Estimated by a model fitted to DFT

Formula & Space group & Case & Functional & Remark & Result \\
\hline
BN & P63/mmc & Cr migration by the interstitial mechanism, hexagonal, charge +2 & estimated DFT-r2SCAN & - & migration barrier 0.35 eV \\
w-AlN & - & interstitial C atom paired with a Ca substitutional on Al (C_{i}–Ca_{Al}) & surrogate DFT-HSE06 & shallow levels aren't counted & (3+/+) thermodynamic transition level above the valence band edge 1.59 eV \\
Hf1 O4 Zr1 & Pc & Zr vacancy paired with a Zn substitutional on Zr (V_{Zr}–Zn_{Zr}), an ordered alloy & ML-estimated DFT-HSE06 & shallow levels aren't counted & (2-/3-) thermodynamic transition level above the valence band edge 1.96 eV \\
θ-Al2O3 & C2/m & interstitial C next to interstitial vanadium (V, which isn't a vacancy) & ML-DFT-HSE06 & - & pair binding energy for neutral defects (positive means attraction) 2.88 eV \\